- Mn3Cr2ReO9 (manganese chromium rhenium oxide): ML-estimated elastic constant C33 ~ 260 gigapascals